Task: estimate the ML-r²SCAN result for the Cu-Al compound CuAl₃ (space group No. 62).
Answer: largest phonon frequency in the Brillouin zone 373 1/cm

Q: What does ML-r2SCAN+rVV10 shifted to the HSE06 gap give for the rubidium erbium chloride RbErCl₄ (space group No. 15) (remark: 4f levels left out)?
A: The estimated onset–gap separation (E_onset − E_gap) is 0.159 eV.

Task: estimate the ML-r²SCAN result for the Ti-Ag-In compound TiAgIn₃ (space group No. 11).
Answer: absorptive part of the interband relative permittivity at 2 eV 28.0

Q: What does ML-r²SCAN give for the titanium cobalt carbide Ti₄CoC₂ (space group No. 63)?
A: The reflectivity at 633 nm is 49.6 %.